formula; theory; remark; interfacial work of separation [J/m²]
Na(110)/LaInO3(010) interface; ML-r²SCAN+rVV10; this method failed a lab check; 1.97